Estimated by a model fitted to DFT

[ML-estimated r²SCAN+rVV10] trigonal TiS2(0001)/hexagonal Si3N4(11-20) interface: interfacial work of separation = 0.88 J/m²
[ML-estimated r²SCAN+rVV10] orthorhombic perovskite SrRuO3(100)/L10 MnPt(110) interface: interfacial work of separation = 2.51 J/m²
[ML-estimated r²SCAN+rVV10] rhombohedral CaPtF6(01-12)/trigonal TiS2(0001) interface: interfacial work of separation = 0.2 J/m²
[ML-estimated r²SCAN+rVV10] γ′-Cu3Al(001)/hexagonal Pm(0001) interface: interfacial work of separation = 2.83 J/m²
[ML-estimated r²SCAN+rVV10] monoclinic NdS2(100)/tetragonal PbClF(001) interface: interfacial work of separation = 0.77 J/m²
[ML-estimated r²SCAN+rVV10] orthorhombic Ba2ZnSb2(011)/TiO2(110) (P42/mnm) interface: interfacial work of separation = 0.94 J/m²
[ML-estimated r²SCAN+rVV10] P63/mmc Sr(10-10) on P-3m1 Li2CeP2(0001) (remark: this method failed a lab check: work of separation): interfacial work of separation = 1.26 J/m²
[ML-estimated r²SCAN+rVV10] orthorhombic ZrTe5(010)/hexagonal AlB2(0001) interface: interfacial work of separation = 0.63 J/m²
[ML-estimated r²SCAN+rVV10] P63/mmc InSe(0001) on I-42d SiO2(001): interfacial work of separation = 0.43 J/m²
[ML-estimated r²SCAN+rVV10] cubic HoTl(111)/rhombohedral MgB9N(0001) interface (remark: this method failed a lab check: work of separation): interfacial work of separation = 2.79 J/m²
[ML-estimated r²SCAN+rVV10] α-Al(111)/cubic MgPd(111) interface: interfacial work of separation = 2.98 J/m²
[ML-estimated r²SCAN+rVV10] tetragonal CoPt(001)/pyrochlore Bi2Ir2O7(100) interface: interfacial work of separation = 2.18 J/m²